{"compound": "4H-SiC (0001) with a ScPt overlayer", "method": "ML-r2SCAN with HSE06 band edges", "remark": "this method failed a lab check", "Schottky barrier height for electrons [eV]": 1.40}
{"compound": "GaN (000-1) with an Ir overlayer", "method": "ML-r2SCAN with HSE06 band edges", "remark": "this method failed a lab check", "Schottky barrier height for electrons [eV]": 1.11}
{"compound": "SiGe (110) with a TaNi2 overlayer", "method": "ML-r2SCAN with HSE06 band edges", "remark": "this method failed a lab check", "Schottky barrier height for electrons [eV]": 0.65}
{"compound": "H-terminated diamond (100) with a RuB2 overlayer", "method": "ML-r2SCAN with HSE06 band edges", "remark": "this method failed a lab check", "Schottky barrier height for electrons [eV]": 4.78}
{"compound": "ScGe on InAs(001)", "method": "ML-r2SCAN with HSE06 band edges", "remark": "this method failed a lab check", "Schottky barrier height for electrons [eV]": -0.58}
{"compound": "ZnO (000-1) with a Ni3B overlayer", "method": "ML-r2SCAN with HSE06 band edges", "remark": "this method failed a lab check", "Schottky barrier height for electrons [eV]": -0.16}
{"compound": "4H-SiC (0001) with a WIr3 overlayer", "method": "ML-r2SCAN with HSE06 band edges", "remark": "this method failed a lab check", "Schottky barrier height for electrons [eV]": 2.01}
{"compound": "GaN (10-10) with a MoP overlayer", "method": "ML-r2SCAN with HSE06 band edges", "remark": "this method failed a lab check", "Schottky barrier height for electrons [eV]": 0.65}